These notes report only estimates from a machine-learned model of what the named methods would give, not calculations or measurements. Some random noise has been added.

The surrogate DFT-HSE06 binding energy (positive if they attract) (between neutral defects) for Cu on Si's site next to Y on Si's site in diamond cubic Si (Fd-3m) is 2.4 eV.
The association energy (neutral pair from neutral constituents, energy released on pairing) that surrogate DFT-HSE06 assigns to the (Niᵢ + Niᵢ) complex in diamond cubic Si is 1.14 eV.
Modelling the Sb3V complex in silicon after capturing an extra chromium atom between lattice sites (remark: all defects neutral) with surrogate DFT-HSE06, one finds that the stepwise interstitial binding energy is 2.00 eV.
Surrogate DFT-HSE06 predicts the E_bind for neutral defects (energy cost of separating the pair) for a nearest-neighbor As_Si–Ni_Si pair in diamond cubic Si (Fd3̄m) to be 1.42 eV.
For the E_b (positive means attraction) for neutral defects of the (Zr_Ge–Mnᵢ) defect complex in zinc blende SiGe (F4̄3m, #216, an ordered alloy), surrogate DFT-HSE06 yields 1.34 eV.
The surrogate DFT-HSE06 data give the binding energy (positive if they attract) (between neutral defects) for Ag on Ge's site next to interstitial Na in diamond-cubic Ge (Fd-3m) as 1.60 eV.
According to surrogate DFT-HSE06, the binding energy of the complex (energy released on pairing) for neutral pair from neutral constituents for substitutional Ni complexed with substitutional Cl in germanium equals 0.78 eV.
With the surrogate DFT-HSE06 functional, the sequential binding energy (energy with which the preformed neutral cluster holds one further neutral interstitial) for the vacancy-dopant cluster BV in diamond-cubic germanium (Fd-3m, #227) with an interstitial tantalum atom attached works out to about 4.4 eV.
The value we adopt for the surrogate DFT-HSE06 complex binding energy for neutral pair from neutral constituents (isolated defects minus complex) of interstitial N adjacent to a H substitutional on Si in zinc blende SiGe (long-range-ordered alloy) is about 2.10 eV.
Next is the vacancy-dopant cluster Mg2P2V in Si, where surrogate DFT-HSE06 puts the total neutral-cluster binding energy at 7.05 eV.
For the dopant-decorated vacancy Zn2S2V in diamond-cubic Ge (Fd-3m), surrogate DFT-HSE06 gives the total association energy (energy released when the vacancy and all dopants come together, all species neutral) as 6.49 eV.
For the trapping energy (energy released when the neutral cluster binds one more neutral interstitial) for diamond cubic Si (Fd-3m) containing a single sulfur interstitial attached to a single InV defect, the surrogate DFT-HSE06 value is 4.6 eV.
For Cl on a lattice site adjacent to Y on a lattice site in elemental silicon-I, the pairing energy for neutral defects (positive if bound) at the surrogate DFT-HSE06 level of theory is 3.4 eV.
The association energy for neutral defects (energy cost of separating the pair) obtained with surrogate DFT-HSE06 for a complex of an interstitial lithium atom and an interstitial silver atom in diamond-cubic Ge (Fd-3m, No. 227) is 0.6 eV.
Modelling the defect in diamond cubic Si made by adding an extra oxygen atom between lattice sites to a complex of one vacancy and three Se on adjoining lattice sites (remark: all defects neutral) with surrogate DFT-HSE06, one finds that the incremental interstitial binding energy is 1.0 eV.
For an Al_i-La_Si pair in zinc blende Si0.5Ge0.5 (atomically ordered alloy), we find the surrogate DFT-HSE06 pairing energy for neutral pair from neutral constituents (isolated defects minus complex) to be 2.55 eV.
This section concerns a single S3AlV defect in diamond-cubic Ge (Fd-3m) (remark: all defects neutral), whose cumulative binding energy in surrogate DFT-HSE06 is 6.4 eV.
